According to ML-r2SCAN, ReY on an a-SiO2 substrate (remark: a learned potential made the glass; this method failed a lab check) has an effective work function of 3.15 eV.
At the ML-r2SCAN level, Sc3Sr on amorphous ZrO2 (remark: a learned potential made the glass; this method failed a lab check) shows an effective work function of 3.52 eV.
At the ML-r2SCAN level, crystalline Nb3MoC4 on an a-Al2O3 substrate (remark: a learned potential made the glass; this method failed a lab check) shows an effective work function of 4.10 eV.
According to ML-r2SCAN, largely disordered Y3Mg on an a-HfSiO4 substrate (remark: a learned potential made the glass; this method failed a lab check) has an effective work function of 3.62 eV.